Neither calculated nor measured, every value below is a machine-learned model's estimate of what the named method would find. Some random noise has been added.

We consider the silver-aluminum pair (Ag_Al–Al_i) in AlAs (aluminum arsenide), for which the estimated HSE06 binding energy (positive if they attract) (between neutral defects) is 3.7 eV.
The binding energy (positive if they attract) (between neutral defects) that estimated HSE06 assigns to Li on Al's site next to interstitial Ru in zinc-blende AlAs (F-43m) is 2.7 eV.
Here the binding energy (positive if they attract) (between neutral defects) for a nearest-neighbor Cd_Si–As_O pair in sinoite (disilicon dinitride oxide) is given by estimated HSE06 as 2.9 eV.
In the estimated HSE06 description of a Cr–C defect pair ($\mathrm{Cr_{i}}$–$\mathrm{C_{i}}$) in zincblende aluminum arsenide, the pair binding energy (energy released on pairing) for neutral pair from neutral constituents is 3.07 eV.
What does estimated HSE06 give for the binding energy of the complex (energy cost of separating the pair) for neutral defects of the (Crᵢ–Tiᵢ) defect complex in ZnSe (zinc monoselenide)? about 2.1 eV.
Modelling a single indium atom replacing Te adjacent to substitutional aluminum on the Te site in 1L MoTe2 with estimated HSE06, one finds that the binding energy (drop in energy from two distant neutral defects to one neutral pair) is 0.72 eV.
The entry for a F-for-O substitution adjacent to a Ge-for-Hf substitution in ordered Hf0.5Zr0.5O2 (Pc, monoclinic, ordered mixed crystal) records the estimated HSE06 binding energy (positive if they attract) (between neutral defects) as 0.8 eV.
Estimated HSE06 | a complex of the Li interstitial and a substitutional Nb impurity at the Hf site in o-HfO2 (Pca2_1) | binding energy (neutral pair from neutral constituents, positive if bound) | 1.2 eV
The table lists the estimated HSE06 binding energy for neutral defects (energy cost of separating the pair) for a vacancy of N next to interstitial Fe in h-BN (P63/mmc) as 4.7 eV.
Here the binding energy (drop in energy from two distant neutral defects to one neutral pair) for the 1NN complex of tin on the W sublattice with an adsorbed scandium atom in 1L WSe2 is given by estimated HSE06 as 2.8 eV.
For C on Se's site next to F on Se's site in 2H-WSe2 (P63/mmc), the estimated HSE06 binding energy (positive if they attract) (between neutral defects) is 1.1 eV.
Question: For a sodium–antimony defect pair (NaZr–SbO) in ordered Hf0.5Zr0.5O2 (Pc, no. 7, ordered arrangement of the alloy atoms), what is the binding energy E_b for neutral pair from neutral constituents (> 0 is attractive) in estimated HSE06? Answer: 5.6 eV.
For W on Mo's site next to interstitial H in 2H-MoS2 (P63/mmc), the estimated HSE06 binding energy (positive if they attract) (between neutral defects) is 0.84 eV.
Estimated HSE06 puts the E_bind (positive means attraction) for neutral pair from neutral constituents for a complex of a vanadium substitutional on germanium and a carbon interstitial in tetragonal germanium(IV) oxide at 1.5 eV.
With estimated HSE06, the binding energy of the complex (neutral defects, positive if bound) for calcium on the gallium site complexed with a gallium vacancy in indium gallium zinc oxide (P2/m, chemically ordered alloy) is -0.39 eV.
Turning to the Ga-Pt pair (Ga_Ge–Pt_Ge) in quartz-type germania, the estimated HSE06 Eb for neutral defects (positive means attraction) amounts to 1.67 eV.
The estimated HSE06 functional places the binding energy (positive if they attract) (between neutral defects) for interstitial vanadium next to interstitial Zn in InGaZnO4 (P2/m, an ordered alloy) at -1.07 eV.
Estimated HSE06 puts the association energy (> 0 is attractive) for neutral defects for O on As's site next to Si on Ga's site in zinc-blende GaAs (F-43m) at about -0.1 eV.
